Machine-learning estimates, not calculations

According to ML-predicted r2SCAN+rVV10, the ZnSiAs2(110)/InBr(110) interface has an interfacial work of separation of 0.49 J m⁻².
According to ML-predicted r2SCAN+rVV10, I4/mcm Mo2B(001) on Pm-3m MgAg(111) has an interfacial work of separation of 2.72 J m⁻².
At the ML-predicted r2SCAN+rVV10 level, the Ti2GaN(0001)/NaRhO2(0001) interface (remark: this method failed a lab check: work of separation) shows an interfacial work of separation of 1.04 J m⁻².
According to ML-predicted r2SCAN+rVV10, C2/c LuNbO4(010) on P21/m Zn3Mo2O9(001) has an interfacial work of separation of 1.28 J m⁻².
According to ML-predicted r2SCAN+rVV10, the Hf3Si2(110)/Ta2Se(001) interface has an interfacial work of separation of 1.97 J m⁻².
At the ML-predicted r2SCAN+rVV10 level, Pnma Ir2Si(100) on Im-3m Cr(110) shows an interfacial work of separation of 4.75 J m⁻².
At the ML-predicted r2SCAN+rVV10 level, Ni2B(112) with a Sc(0001) overlayer (remark: this method has passed no lab check, and failed one on pairs that react) shows an interfacial work of separation of 4.26 J m⁻².
At the ML-predicted r2SCAN+rVV10 level, Pm-3m LuPd(111) on P63/mmc Sm(0001) shows an interfacial work of separation of 2.31 J m⁻².
At the ML-predicted r2SCAN+rVV10 level, Pbam Ti9Se2(010) on P-3m1 Nd2O2Se(01-11) (remark: this method failed a lab check: work of separation) shows an interfacial work of separation of 1.29 J m⁻².
According to ML-predicted r2SCAN+rVV10, the Ti9Se2(100)/NbIr3(110) interface has an interfacial work of separation of 5.86 J m⁻².
According to ML-predicted r2SCAN+rVV10, the HfTe2(0001)/Os(0001) interface has an interfacial work of separation of 1.28 J m⁻².
According to ML-predicted r2SCAN+rVV10, the Mo3Si(100)/Ti(0001) interface has an interfacial work of separation of 5.04 J m⁻².